# ML estimates (not first-principles results)

Crystal & Symmetry & Method & Remark & Result \\
\hline
a-SiTeSe (atomic ratio Si:Te:Se = 40:29:31) & - & ML-r2SCAN with HSE06's shift & a learned potential made the glass; this method failed a lab check & predicted Eg (Tauc) 1.69 eV \\
Rb2MgTe2 & #72 & ML-GW (G0W0 from r2SCAN) & - & predicted energy band gap 4.06 eV \\